Estimates, from a fitted model

For each compound: ML-estimated a lattice parameter [ångströms]; ML-estimated thermal conductivity k [W/mK]; ML-estimated bulk modulus [GPa]; ML-estimated volume per atom [Å³]; ML-estimated Vickers hardness [gigapascals]
Pm-3m Sr₀.₅₅Na₀.₄₅SbO₃: 6.01, 3.0, 140, 13.04, 9
P6/mmm GdMn4Ge: 5.11, 5.4, 90, 16.08, 6.3
P63/mmc Mn0.74Co0.26NiGe: 4.27, 10, 140, 12.68, 4.5
Cu2 S4 Ti1 Tl2 (P4₂/mcm): 5.70, 0.9, 42, 21.9, 2.3
P-42₁m Sr₁.₈₅Ba₀.₁₅MgSi₂O₇: 8.3, 2.1, 100, 13.96, 6.9
Cu1 O1 Sm1 (P-62m): 5.74, 13, 100, 16.27, 6.4
B5 Rh1 Y1 (P4/mmm): 3.90, 25, 200, 10.10, 22
P3m1 BiTeBr₀.₂₅Cl₀.₇₅: 4.30, 0.66, 26, 32.5, 0.9
Nb4 O12 Rb2 Sr1 (P4/nbm): 5.37, 1.3, 90, 14.98, 6.3
Im-3m WNbTiVZr: 3.46, 18, 150, 17.59, 4.6
Be1 K2 S4 Sn1 (I-42m): 7.7, 1.4, 25, 24.0, 1.6
P6₃/mmc Zr₁.₆Nb₀.₄Al₀.₆Sn₀.₄C: 3.34, 18, 140, 16.61, 5.0
Ba1 Li2 O8 V2 Zn1 (P-3): 5.41, 2.1, 68, 12.76, 4.8
P4/nmm CeMnAsS: 4.21, 3.3, 60, 22.3, 3.2
Ba3 Ir1 O6 Zn1 (R-3c): 10.1, 1.5, 110, 15.48, 6.5
P-62m ZrInCu: 6.4, 15, 110, 18.71, 5.2